crystal	space group	system	theory	result
Fe2GeTe3 (101)	#44	-	ML-r2SCAN	adsorption energy of CH3 calculated with the r²SCAN functional 0.57 eV
Zr2Nb3B6PAu	P63/mmc	(11-22) surface	ML-RPBE	E_ads(N) from RPBE -1.34 eV